- interface between Sb(0001) and IrO2(110): ML-r²SCAN+rVV10 (remark: this method failed a lab check) wetting angle θ 0 degrees
- interface between K(110) and IrSi(011): ML-r²SCAN+rVV10 (remark: this method failed a lab check) wetting angle θ 0 degrees
- interface between Pb(111) and TaB(111): ML-r²SCAN+rVV10 (remark: this method failed a lab check) wetting angle θ 0 degrees
- CuAu(101) on Ta-ended Ta2AlC(0001) (211 MAX structure): ML-r²SCAN+rVV10 (remark: this method failed a lab check) wetting angle θ 0 degrees
- interface between Ru(0001) and V-ended VB2(0001): ML-r²SCAN+rVV10 (remark: this method failed a lab check) wetting angle θ 30 degrees
- Ni(111) on TaSi2(10−11) (C40 structure): ML-r²SCAN+rVV10 (remark: this method failed a lab check) wetting angle θ 44 degrees
- interface between K(110) and BaO-ended BaZrO3(001): ML-r²SCAN+rVV10 (remark: this method failed a lab check) wetting angle θ 3 degrees
- Re(0001) on SiC(110) (zinc blende structure): ML-r²SCAN+rVV10 (remark: this method failed a lab check) wetting angle θ 75 degrees
- interface between Ru(0001) and CdF2(110): ML-r²SCAN+rVV10 (remark: this method failed a lab check) wetting angle θ 126 degrees
- interface between Nb(110) and Pt2Si(112): ML-r²SCAN+rVV10 (remark: this method failed a lab check) wetting angle θ 45 degrees
- interface between Pb(111) and NiSi2(111): ML-r²SCAN+rVV10 (remark: this method failed a lab check) wetting angle θ 0 degrees
- interface between Au(111) and Ti2N(110): ML-r²SCAN+rVV10 (remark: this method failed a lab check) wetting angle θ 1 degrees
- Zn(0001) on VSi-ended V3Si(001) (A15 structure): ML-r²SCAN+rVV10 (remark: this method failed a lab check) wetting angle θ 0 degrees
- Pb(111) on CeO2(110) (fluorite structure): ML-r²SCAN+rVV10 (remark: this method failed a lab check) wetting angle θ 30 degrees
- Ir(001) on CaWO4(001) (scheelite structure): ML-r²SCAN+rVV10 (remark: this method failed a lab check) wetting angle θ 136 degrees
- Mo(110) on Ni2Si(210) (Co2Si structure): ML-r²SCAN+rVV10 (remark: this method failed a lab check) wetting angle θ 68 degrees
- interface between Na(110) and AlN(10−10): ML-r²SCAN+rVV10 (remark: this method failed a lab check) wetting angle θ 1 degrees
- interface between Ba(110) and corundum-structured In2O3(11−20): ML-r²SCAN+rVV10 (remark: this method failed a lab check) wetting angle θ 0 degrees
- interface between Re(0001) and C54-structured TiSi2(111): ML-r²SCAN+rVV10 (remark: this method failed a lab check) wetting angle θ 73 degrees
- In(101) on Ti5Si3(10−10) (Mn5Si3 structure): ML-r²SCAN+rVV10 (remark: this method failed a lab check) wetting angle θ 0 degrees
- interface between Zn(0001) and La2O3(0001): ML-r²SCAN+rVV10 (remark: this method failed a lab check) wetting angle θ 73 degrees
- W(110) on In2O3(110) (bixbyite structure): ML-r²SCAN+rVV10 (remark: this method failed a lab check) wetting angle θ 108 degrees
- interface between Ag(001) and SrMoO4(112): ML-r²SCAN+rVV10 (remark: this method failed a lab check) wetting angle θ 123 degrees
- interface between Tl(0001) and WO3(010): ML-r²SCAN+rVV10 (remark: this method failed a lab check) wetting angle θ 64 degrees
- interface between Co(0001) and CoSi(110): ML-r²SCAN+rVV10 (remark: this method failed a lab check) wetting angle θ 63 degrees
- interface between Al3Sc(111) and TaN-ended Ta2N(11−21): ML-r²SCAN+rVV10 (remark: this method failed a lab check) wetting angle θ 6 degrees
- interface between CuAu(101) and Si-ended La2SiO5(010): ML-r²SCAN+rVV10 (remark: this method failed a lab check) wetting angle θ 116 degrees
- interface between Ir(111) and W-ended W2B(001): ML-r²SCAN+rVV10 (remark: this method failed a lab check) wetting angle θ 3 degrees
- interface between Au(001) and Ti2N(111): ML-r²SCAN+rVV10 (remark: this method failed a lab check) wetting angle θ 5 degrees
- interface between Rh(001) and Ta-ended ε-TaN-structured TaN(0001): ML-r²SCAN+rVV10 (remark: this method failed a lab check) wetting angle θ 4 degrees
- NiAl(110) on V2O5(001) (shcherbinaite structure): ML-r²SCAN+rVV10 (remark: this method failed a lab check) wetting angle θ 109 degrees
- interface between Al3Sc(111) and Li-ended LiAlO2(101): ML-r²SCAN+rVV10 (remark: this method failed a lab check) wetting angle θ 116 degrees